Surrogate-model predictions

compound  theory  remark  W_sep [J m-2]
cubic TaN(100) grown on orthorhombic Ba3P4(100)  ML-predicted r2SCAN+rVV10  this method failed a lab check: work of separation  1.2
tetragonal CaO2(001) grown on monoclinic PbTi3O7(001)  ML-predicted r2SCAN+rVV10  -  0.9
I4/mcm CuAl2(101) on P63/mmc Tb(10-10)  ML-predicted r2SCAN+rVV10  -  2.8
P-3m1 PtTe2(0001) on P-31m CdAs2O6(10-10)  ML-predicted r2SCAN+rVV10  this method failed a lab check: work of separation  0.6
R3m KBrO3(11-20) on Pnma BaCu2S2(100)  ML-predicted r2SCAN+rVV10  -  0.7
hexagonal WC(10-11) grown on body-centered cubic K(110)  ML-predicted r2SCAN+rVV10  -  1
tetragonal AlInP2(100) [zincblende (110)] grown on cubic Li2Te(111)  ML-predicted r2SCAN+rVV10  -  0.5
Cmcm SrSn(010) on Cmcm Hf3AlN(021)  ML-predicted r2SCAN+rVV10  -  1.5
cubic InSb(111)A grown on cubic Rb2S(111)  ML-predicted r2SCAN+rVV10  -  0.4
tetragonal K2HgO2(110) grown on hexagonal ZnO(11-20)  ML-predicted r2SCAN+rVV10  -  0.8
tetragonal FeNi(101) grown on monoclinic As2Se3(010)  ML-predicted r2SCAN+rVV10  this method failed a lab check: work of separation  1.8
orthorhombic PtSi(101) grown on cubic NiAl(110)  ML-predicted r2SCAN+rVV10  -  2.9
cubic CoSi2(110) grown on tetragonal BiOI(001)  ML-predicted r2SCAN+rVV10  this method failed a lab check: work of separation  0.3
tetragonal V8N(100) grown on B1 LaBi(100)  ML-predicted r2SCAN+rVV10  -  2.3
orthorhombic Ba2ZnBi2(110) grown on trigonal MgAl2C2(0001)  ML-predicted r2SCAN+rVV10  -  0.6
orthorhombic Cu3Ge(001) grown on α-GaGeTe(0001)  ML-predicted r2SCAN+rVV10  this method failed a lab check: work of separation  0.5